A fitted model's guesses for real and hypothetical materials (not first-principles results)

## Li7O2Br3(001) surface (space group I4/mmm), from the bulk band edges
ML-HSE06 results
VBM depth below vacuum: 6.8 eV

## antifluorite Rh2P
ML-r2SCAN results
average linear thermal expansivity at T = 300 K: 8 ×10⁻⁶ K⁻¹

## RbTmS2(10-14) deposited on BiNbO4(010)
ML-r2SCAN+rVV10 with HSE06 band edges results
remark: 4f levels left out
valence-band edge of the film above that of the substrate: 1.4 eV

## Pr2CuNi (space group Cmc2_1)
ML-r2SCAN results
ΔHf: -0.2 eV per atom